# Properties predicted by machine learning for materials that may not exist

When trigonal Si3N4 (10-10) on top of orthorhombic BaTiO3 (100) is calculated with ML-r2SCAN+rVV10 with HSE06 band edges, the valence-band edge of Si3N4 above that of BaTiO3 is 1.53 eV.

When substitutional silicon on the hafnium site in rhombohedral Hf3ZrS8 (space group #166) is calculated with ML-DFT-HSE06 (remark: further charges may be stable), the (+1/0) donor level above the valence band is 0.02 eV.

We ran ML-DFT-r2SCAN on monoclinic Ca2AgZn (space group #11) and found that its ħω_p is 4.54 eV.

We ran ML-DFT-r2SCAN on rhombohedral Cs2Ag3Bi2 (space group #166) and found that its ħω_p is 2.33 eV.